Machine-learning estimates, not calculations

crystal & theory & remark & W$_{sep}$ [J/m²] \\
\hline
yttrium phosphate (100) [I4$_{1}$/amd] on RbYS$_{2}$(0001) [R$\bar{3}$m] & ML-r2SCAN+rVV10 & - & 0.24 \\
lanthanum(0001) [P6$_{3}$/mmc] on Ta$_{2}$Ni(110) [I4/mcm] & ML-r2SCAN+rVV10 & - & 3.31 \\
Fm-3m AcH2(111) on P63/mmc AuSn(10-11) & ML-r2SCAN+rVV10 & - & 1.67 \\
yttrium monosilicide (010) [Cmcm] on titanium nitride (100) [Fm$\bar{3}$m] & ML-r2SCAN+rVV10 & - & 1.45 \\
Ba$_{3}$SnO(110) [Pm$\bar{3}$m] on LaRh$_{2}$(110) [Fd$\bar{3}$m] & ML-r2SCAN+rVV10 & - & 1.84 \\
iridium(100) [Fm$\bar{3}$m] on TmTl(111) [Pm$\bar{3}$m] & ML-r2SCAN+rVV10 & - & 4.06 \\
titanium dioxide (100) [P4$_{2}$/mnm] on thorium diselenide (101) [Pnma] & ML-r2SCAN+rVV10 & - & 0.69 \\
ruthenium aluminide (100) [Pm$\bar{3}$m] on Rb$_{2}$CaH$_{4}$(001) [I4/mmm] & ML-r2SCAN+rVV10 & this method failed a lab check: work of separation & 1.33 \\
Zr$_{5}$Al$_{3}$C(10$\bar{1}$0) [P6$_{3}$/mcm] on actinium(100) [Fm$\bar{3}$m] & ML-r2SCAN+rVV10 & - & 2.12 \\
Fm-3m K2S(110) on Fm-3m Rb2TeCl6(110) & ML-r2SCAN+rVV10 & - & 0.23 \\
TaIr$_{3}$(111) [Pm$\bar{3}$m] on disilicon dinitride oxide (100) [Cmc2$_{1}$] & ML-r2SCAN+rVV10 & this method failed a lab check: work of separation & 3.25 \\
Hf$_{5}$Al$_{3}$N(0001) [P6$_{3}$/mcm] on dihafnium sulfide (10$\bar{1}$0) [P6$_{3}$/mmc] & ML-r2SCAN+rVV10 & - & 2.89 \\
yttrium dititanate (100) [Fd$\bar{3}$m] on zirconia(100) [Pca2$_{1}$] & ML-r2SCAN+rVV10 & - & 2.16 \\
niobium triselenide (001) [P2$_{1}$/m] on ZrCoBi(110) [F$\bar{4}$3m] & ML-r2SCAN+rVV10 & this method failed a lab check: work of separation & 1.4 \\
P-3m1 Tm2O2S(0001) on P213 FeSi(100) & ML-r2SCAN+rVV10 & - & 1.75 \\
Fd-3m HfW2(100) on Fm-3m Cu(111) & ML-r2SCAN+rVV10 & - & 3.84 \\